formula & space group & system & theory & remark & result \\
\hline
K2Ce4AlN7 & P63/mmc & - & ML-r²SCAN & - & electron effective mass m* 13.5 m₀ \\
Gd2WO6 & P212121 & - & ML-r²SCAN & - & electron effective mass m* 8.2 m₀ \\
NH4NaSO4·2H2O & P212121 & at 300 K & ML-r²SCAN & - & lattice thermal conductivity κ_l in the absence of isotopic disorder 1.26 W m⁻¹ K⁻¹ \\
ZrSeS & P-3m1 & (10-10)-oriented surface & ML-r²SCAN & - & surface formation energy 0.51 J/m2 \\
β-NaFeO2-type LiGaO2 (010) covered by Os (0001) & - & - & ML-r²SCAN+rVV10 & this method failed a lab check & ideal work of separation (W_sep) 1.69 J/m2 \\
BaCNTeCl(H2O) homobilayer & - & - & ML-r²SCAN+rVV10 & this method failed a lab check & interfacial work of separation 0.474 J/m2 \\
SrFeGe & P4/nmm & (001)-oriented surface & ML-r²SCAN+rVV10 & - & WF 2.16 eV \\
CoRh3Al2 & P6/mmm & (30-31)-oriented surface & ML-r²SCAN & - & E_ads of NH3 (r2SCAN) -1.00 eV \\
interface of GaAs1−xSbx (x = 0.8125) with AlxGa1−xAs (x = 0.4375) on AlAs0.875Sb0.125(110) & - & - & ML-HSE06 with spin–orbit coupling & this method failed a lab check & CBM of Al0.4375Ga0.5625As relative to GaAs0.1875Sb0.8125 0.18 eV \\
DyScRhPd & F-43m & - & ML-r²SCAN & - & bulk resistivity at room temperature 11.7 μΩ-cm \\
Y5Co2B6 & R-3m & - & ML-GGA-PBEsol & - & bulk resistivity at room temperature 56 μΩ-cm \\
ordered Rb0.5Li0.5Si3As3 & Pm & - & ML-r²SCAN & - & electronic dielectric permittivity ε_el (r2SCAN meta-GGA) 7.61 \\
orthorhombic In4Te3 (010) with an orthorhombic RuB2 (110) overlayer & - & - & ML-r²SCAN+rVV10 with HSE06 band edges & this method failed a lab check & φ_Bn 0.18 eV \\
La2Sn5 contact to AlN (0001) & - & - & ML-r²SCAN with HSE06 band edges & this method failed a lab check & φ_Bn 2.27 eV \\
TiFe6In & P4/mmm & (001)-oriented surface & ML-r²SCAN & - & ΔE_O* (r2SCAN) -1.27 eV \\
K2TlCrBr6 & P2_1/c & - & ML-r²SCAN+U & - & formation enthalpy -1.37 eV per atom \\
MoSi2 contact to Ge (100) & - & - & ML-r²SCAN & - & interface energy 1.88 J/m2 \\
rhodium & - & Pb in dilute solid solution & ML-r²SCAN & - & enthalpy of solution from the pure element 0.84 eV \\
SrLa8Be2NiPt3 & P312 & - & ML-r²SCAN & - & ω_p 2.09 eV \\
Lu2W2O9 & Cmce & interstitial Ga & an ML model of the study of a defect (r²SCAN, against HSE06's band edges, with one trapped carrier's self-interaction removed) & further charges may be stable & formation energy of the defect with the Fermi level at mid-gap, under growth conditions that favour it 0.01 eV \\
In2Au4O9 & P4_2/mnm & - & ML-HSE06, on the structure from r²SCAN & - & ion-clamped dielectric constant from the HSE06 hybrid functional 5.35 \\
glassy AlHfZrOxNy (Al:Hf:Zr = 72:16:12, O:N = 72:28) & - & - & ML-r²SCAN+rVV10 & a learned potential made the glass & E 168 GPa \\
amorphous Sn55Zr29Hf9Zn7 oxide & - & - & ML-r²SCAN & a learned potential made the glass & zero-frequency dielectric constant 17.0 \\
VS2/1L HfSe2 junction & - & - & ML-r²SCAN+rVV10 & - & work per unit area to rigidly separate the interface 0.27 J/m2 \\
CaCo2Ga9 & I-42m & - & ML-r²SCAN & - & ω_p 2.51 eV \\
BeGaBSe4 & I-4 & - & ML-r²SCAN+rVV10 & - & B_0 63 GPa \\
RaZn2O3 & Imm2 & Cr on Zn's site, in the growth that favours it most & ML-r²SCAN with HSE06 band edges & further charges may be stable & E_form (E_F at midgap) -0.11 eV \\
ZrCr2 contact to ZnS (001) & - & - & ML-r²SCAN & - & interface energy -0.23 J/m2 \\
interface of CaSnO3 with BaxSr1−xTiO3 (x = 0.5) on SrHf0.25Ti0.75O3(001) & - & - & an ML model of a dielectric-dependent hybrid with spin–orbit coupling & this method failed a lab check & VBM of CaSnO3 relative to Ba0.5Sr0.5TiO3 -1.17 eV \\
glassy As42Ge30Te28 & - & - & an ML model of a learned potential & - & density 5.07 g/cm3 \\
glassy Sb51Si25Te24 & - & - & ML-r²SCAN with HSE06's shift & a learned potential made the glass; this method failed a lab check & estimated optical gap E_opt from Tauc extrapolation 0.36 eV \\
amorphous S85Sr15 oxide & - & - & an ML model of a learned potential & - & density 3.12 g/cm3 \\